# ML estimates for known or invented materials (not calculations)

With ML-DFT-r2SCAN, we obtain for amorphous Si$_{0.63}$Zr$_{0.3}$B$_{0.07}$O$_{1.152}$N$_{0.542}$ (remark: a learned potential made the glass) a static dielectric constant of 9.7.

With ML-DFT-HSE06, we obtain for I on the Se site in TiSe$_{3}$ (space group P2$_{1}$/m, monoclinic) (remark: further charges may be stable) a transition level ε(+1/0) measured from the VBM of 0.69 eV.

With ML-r2SCAN+rVV10, we obtain for Sc$_{2}$SiS (space group Cmcm, orthorhombic) a plasma frequency of 3.22 eV.

Calculations on Ge and Sr on each other's sites in SrGeTe2 (space group R-3m) (charge: 0) with ML-r2SCAN+rVV10 yield an energy cost of swapping two nearby atoms of 0.23 eV.

With ML-r2SCAN+rVV10 with HSE06 band edges, we obtain for BaF$_{2}$(110) with a V(110) overlayer an electron barrier height of 2.16 eV.

Calculations on a film of KCl(100) on PtS(101) with ML-r2SCAN+rVV10 with HSE06 band edges yield a VBM of the film relative to the substrate of -3.04 eV.

With ML-r2SCAN+rVV10, we obtain for a (10$\bar{1}$0)-oriented surface of Ba$_{3}$Se$_{2}$Te (space group P$\bar{3}$m1, trigonal) (from the bulk band edges) a VBM depth below vacuum of 3.91 eV.

With ML-DFT-r2SCAN, we obtain for Mg$_{2}$Li$_{3}$Ga$_{3}$ (space group Pmmm, orthorhombic) a K$_{0}$ of 43.9 GPa.

With ML-r2SCAN+rVV10 with HSE06 band edges, we obtain for the Au(111)/1L α-In$_{2}$Se$_{3}$ (octahedral In down) contact (remark: this method failed a lab check) an electron barrier height of -0.43 eV.

With ML-DFT-r2SCAN, we obtain for CaLaNiTaO$_{6}$ (space group Pc, monoclinic) a static dielectric constant κ of 22.4.

Calculations on a single Mn ↔ Fe site swap in Sc$_{2}$MnFeSi$_{2}$C (space group Cm, monoclinic) (charge: 0) with ML-DFT-r2SCAN yield an energy cost of swapping two nearby atoms of 0.27 eV.

Calculations on Cs$_{2}$HgTlF$_{6}$ (space group Fm$\bar{3}$m, cubic) with ML-r2SCAN, quasi-harmonic to first order yield a direction-averaged linear expansion coefficient α$_{L}$(300 K) computed with the r2SCAN functional of 18.3 10⁻⁶/K.